Machine-learning estimates, not calculations

{"compound": "WSe2(0001) with a LaPd3(111) overlayer", "method": "ML-estimated r2SCAN+rVV10", "remark": "this method failed a lab check: work of separation", "work of separation W_sep [J m-2]": 0.9}
{"compound": "P42/mnm CrO2(101) on P312 SrGeTeO6(11-20)", "method": "ML-estimated r2SCAN+rVV10", "remark": "this method failed a lab check: work of separation", "work of separation W_sep [J m-2]": 2.1}